# Neural-network predictions for real and hypothetical materials

ML-r2SCAN+rVV10 with HSE06 band edges run on As(01-12)–1L-BiOI interface (remark: this method failed a lab check) finished: electron barrier = -0.2 eV
ML-r2SCANh run on Sn7FeO16 in C2, no. 5 finished: formation energy = -1.7 eV per atom
ML-HSE06 hybrid DFT run on Li4SrTe3 in R-3m, no. 166 finished: predicted band gap = 2.8 eV
ML-r2SCAN with HSE06 band edges run on PdTe2 on H-terminated diamond(111) (remark: this method failed a lab check) finished: electron barrier = 4.8 eV
ML-r2SCAN+rVV10 run on SbSnI4 in P2/c, no. 13 finished: bulk modulus = 14 GPa
ML-r2SCAN meta-GGA run on Ca3As2 in R-3c, temperature: 300 finished: mean lattice thermal conductivity with one isotope of each element at 300 K by the Boltzmann equation in r2SCAN = 3 W/(m K)
ML-r2SCAN meta-GGA run on RbCaGaWO6 in P4_2/mmc, no. 131, (210) facet finished: surface energy = 0.9 J/m²
ML-r2SCAN+rVV10 run on Pnma YCrO3(100) on P213 FeSi(100) (remark: this method failed a lab check) finished: work of separation = 2.1 J/m²
ML-r2SCAN+rVV10 run on Fm-3m PbS(100) on P212121 BaGeO3(001) (remark: this method failed a lab check) finished: work of separation = 0.5 J/m²
ML-r2SCAN+U run on SrY3B3CrO12 in P-1, at 300 K finished: isotopically pure lattice thermal conductivity = 3 W/(m K)
ML-r2SCAN meta-GGA run on KCdAlP2 in P3m1, temperature: 300 finished: mean lattice thermal conductivity with one isotope of each element at 300 K by the Boltzmann equation in r2SCAN = 4 W/(m K)
ML-r2SCAN meta-GGA run on Ti3Ir on amorphous HfO2 (remark: a learned potential made the glass) finished: unrelaxed work of separation = 3.8 J/m²
ML-r2SCAN+U and HSE06 run on HMnO2 in Pmmn finished: static dielectric constant = 10
an ML model of the study of adsorption in HSE06 (starting from r2SCAN's structures) run on Cr3Pd4 in P2/m, no. 10, (101) facet finished: adsorption energy of F by HSE06 = -1.2 eV
ML-r2SCAN, quasi-harmonic to first order run on BeTi2N3 in Pmmm finished: mean linear thermal expansion at 300 K by r2SCAN = 8 10⁻⁶/K
ML-r2SCAN with HSE06 band edges run on Ba2TeF2 in I4/mmm, no. 139, Te_{i} defect, Δμ at the growth limit of lowest defect ΔHf (remark: further charges may be stable) finished: formation energy with Fermi level in mid gap = 2.2 eV
ML-r2SCAN meta-GGA run on CsRbSe in P-31m finished: formation energy = -1.3 eV per atom
ML-r2SCAN meta-GGA run on BaSn2F6·H2Si in P-1, no. 2 finished: electronic permittivity by r2SCAN = 3.4
ML-r2SCAN meta-GGA run on Pa2As2OsRu in Pmm2, no. 25 finished: formation energy = -0.8 eV per atom
ML-r2SCAN meta-GGA run on Y2Nb13ZnRh3Au3 in I4/mmm finished: plasma frequency = 3.2 eV
ML-r2SCAN+rVV10 run on Rb6PtAu5SnSb3 in Pm, no. 6 finished: hole mass = 1.2 m_e
ML-r2SCAN meta-GGA run on amorphous Si44Al36Sr20 oxynitride with 13% N (remark: a learned potential made the glass) finished: formation energy = -2.8 eV/atom
ML-r2SCAN+rVV10 with HSE06 band edges run on V(110) on Ca-ended CaZrO3(010) (orthorhombic perovskite structure) finished: electron barrier = 0.9 eV
ML-r2SCAN meta-GGA run on Sn3TiO8 in Immm, neutral Sn vacancy, Sn-rich finished: formation energy = 11.3 eV
an ML model of a dielectric-dependent hybrid + SOC run on KSb0.5Ta0.5O3–Ag0.5K0.5NbO3 heterointerface, pseudomorphic on NdScO3(001) (remark: this method failed a lab check) finished: hole barrier from the first layer into the second = -0.8 eV
ML-r2SCAN+U+rVV10 run on Ta2O3(OH)2 in C2/m, no. 12 finished: shear modulus = 46 GPa
ML-r2SCAN meta-GGA run on ScNbN2 in Pnma, no. 62, V_{N}^0 defect, at the N-rich extreme finished: formation energy = 3.2 eV
ML-r2SCAN meta-GGA run on Ga2AsSi3 in C222_1, no. 20, As_Si + Si_As antisite pair, charge: 0 finished: energy to exchange two nearby atoms = 0.2 eV
ML-r2SCAN+rVV10 with HSE06 band edges run on orthorhombic Ru5Si3(010)/tetragonal BaO2(001) Schottky contact (remark: this method failed a lab check) finished: electron barrier = 2.6 eV
ML-r2SCAN+rVV10 run on Sr2MgZnBi4 in I-4m2, no. 119 finished: bulk modulus = 39 GPa
ML-r2SCAN meta-GGA run on La6CrSe5 in C2/m, no. 12 finished: shear modulus = 32 GPa
ML-HSE06 hybrid DFT run on CaWON2 in Pmc2_1, no. 26, (010) facet, from the bulk band edges finished: ionization potential = 5.7 eV